According to ML-DFT (r2SCAN), the (110) facet of barium strontium beryllium oxide BaSrBeO$_3$ in P2$_1$/c, monoclinic (from the bulk band edges) has an ionization potential of 3.97 eV.